Learned estimates of DFT results for materials that may not exist

When KLiGd2W4O16 (P21) is calculated with ML-r2SCAN and HSE06, the static dielectric constant is 13.6. We ran ML-r2SCAN+U+rVV10 and HSE06 on Li4Fe3Cr3Sb2O16 (Cm) and found that its static dielectric constant is 12.3. When Cs2TlSb6F21 (I222) is calculated with ML-DFT-r2SCAN, the static dielectric constant is 13.9. We ran ML-r2SCAN+rVV10 on Li2DyCu2PS6 (I-42m) and found that its static dielectric constant is 11.2. When ZnN2H4Sb (P21) is calculated with ML-r2SCAN and r2SCAN+rVV10, the static dielectric constant is 8.1. We ran ML-DFT-r2SCAN on Li6Ti2O7 (C2/c) and found that its static dielectric constant is 25.8. When BaH2SiP4O14 (P-1) is calculated with ML-DFT-r2SCAN, the static dielectric constant is 6.8. When RbMn6AlW3O20 (P21/c) is calculated with ML-DFT-r2SCAN, the static dielectric constant is 14.0. When Ag2Zn3F8 (C2/m) is calculated with ML-DFT-r2SCAN, the static dielectric constant is 7.3. We ran ML-DFT-r2SCAN on Ba6Sr4Sc5Nb5S30 (P-3m1) and found that its static dielectric constant is 45.2. We ran ML-r2SCANh on BaErLiS3 (C2/m) and found that its static dielectric constant is 14.2. We ran ML-DFT-r2SCAN on Fr2SOF4 (Cmcm) and found that its static dielectric constant is 7.2.